{"compound": "SiRhGa", "space_group": "F-43m", "method": "ML-PBEsol", "shear elastic modulus [GPa]": 19.8}
{"compound": "Fm-3m NaBr(100) on I-42d AgAlTe2(101)", "method": "ML-r2SCAN+rVV10", "remark": "this method failed a lab check", "interface separation energy [J/m2]": 0.20}
{"compound": "interface of KTaO3 with YGa0.25Lu0.75O3 on KTaO3(001)", "method": "an ML model of a dielectric-dependent hybrid with spin–orbit coupling", "remark": "this method failed a lab check", "CBO (second layer relative to the first layer) [eV]": 2.62}
{"compound": "monoclinic Ba3P14(010) with a hexagonal NbAu2(10-10) overlayer", "method": "ML-r2SCAN+rVV10", "remark": "this method failed a lab check", "interface separation energy [J/m2]": 2.67}